Machine-learning estimates, not calculations

According to ML-r²SCAN+rVV10, KHoS2 (0001)/K2PtCl6 (111) has a work of separation W<sub>sep</sub> of 0.43 J/m^2.

At the ML-r²SCAN+rVV10 level, Ni<sub>3</sub>B (010)/MgTiO<sub>3</sub> (0001) (remark: this method failed a lab check: work of separation) shows a work of separation W<sub>sep</sub> of 2.08 J/m^2.

According to ML-r²SCAN+rVV10, Pm-3m Ti3InN(100) on Fddd RuGa2(111) (remark: this method failed a lab check: work of separation) has a work of separation W<sub>sep</sub> of 2.65 J/m^2.

According to ML-r²SCAN+rVV10, La (111) on ZrSiO<sub>4</sub> (101) (remark: this method failed a lab check: a work of adhesion's change between two substrates) has a work of separation W<sub>sep</sub> of 1.85 J/m^2.

According to ML-r²SCAN+rVV10, P63/mmc Cd(10-10) on Fm-3m NaI(100) (remark: this method failed a lab check: work of separation) has a work of separation W<sub>sep</sub> of 0.27 J/m^2.

At the ML-r²SCAN+rVV10 level, P-3m1 SrMg2As2(0001) on Fddd Ag2SO4(001) shows a work of separation W<sub>sep</sub> of 1.36 J/m^2.

At the ML-r²SCAN+rVV10 level, NdHg (111)/CaGa<sub>4</sub>O<sub>7</sub> (100) (remark: this method failed a lab check: work of separation) shows a work of separation W<sub>sep</sub> of 2.66 J/m^2.

At the ML-r²SCAN+rVV10 level, Sn (110)/V<sub>3</sub>B<sub>2</sub> (100) shows a work of separation W<sub>sep</sub> of 3.08 J/m^2.